Surrogate-model predictions

ML-predicted HSE gives Cl on C's site next to interstitial Cl in 4H-SiC (space group P63mc) (remark: shallow levels aren't counted) a transition level above valence band (+4/+2) of 0.58 eV. ML-predicted HSE predicts that N on P's site next to interstitial Cr in zinc-blende InP (space group F-43m) (remark: shallow levels aren't counted) has a transition level above valence band (+1/0) of 0.98 eV. estimated HSE gives Li on Zr's site next to Mg on Hf's site in HfZrO4 (space group Pc) (an ordered alloy) a binding energy (positive if they attract) (Fermi level at the conduction band's bottom) of -0.76 eV. estimated HSE predicts that a Se–Fe defect pair (SeO–FeAl) in corundum (Al2O3) has a binding energy (positive if they attract) (Fe_Al(0) + Se_O(+1) → Fe_Al–Se_O(+1)) of 0.97 eV. ML-HSE gives S on O's site next to interstitial H in MgO (space group Fm-3m) a binding energy (positive if they attract) (S_O(+2) + H_i(+1) → S_O–H_i(+3)) of -0.33 eV. ML-predicted HSE gives Sn on C's site next to interstitial Co in C (space group Fd-3m) a binding energy (positive if they attract) (Sn_C(0) + Co_i(+1) → Sn_C–Co_i(+1)) of -0.07 eV. surrogate HSE gives Te on Si's site next to interstitial Be in diamond cubic Si (space group Fd-3m) (remark: shallow levels aren't counted) a transition level above valence band (+1/0) of 0.97 eV. surrogate r²SCAN predicts that interstitial vanadium diffusion in ordered zinc-blende Si0.5Ge0.5 (space group F-43m) (q = +2) has a migration barrier of 1.5 eV.